Properties predicted by machine learning for known or invented materials.

an ML model of a dielectric-dependent hybrid + SOC run on β-Ga2O3/β-AlGaO3 on β-Al0.5In0.25Ga1.25O3(−201) (remark: this method failed a lab check) finished: hole barrier from the first layer into the second = 0.2 eV
an ML model of a dielectric-dependent hybrid + SOC run on AgNbO3/Sr0.5Ca0.5TiO3 on PbTiO3(001) (remark: this method failed a lab check) finished: hole barrier from the first layer into the second = 0.6 eV
an ML model of a dielectric-dependent hybrid + SOC run on Y0.5Bi0.5Ga0.25Lu0.75O3/Sr0.5Pb0.5SnO3 on SrSnO3(001) (remark: this method failed a lab check) finished: hole barrier from the first layer into the second = 0.6 eV
an ML model of a dielectric-dependent hybrid + SOC run on β-Al0.5Ga1.5O3/β-Al0.25In0.25Ga1.5O3 on β-Al0.25Ga1.75O3(001) (remark: this method failed a lab check) finished: hole barrier from the first layer into the second = 0.0 eV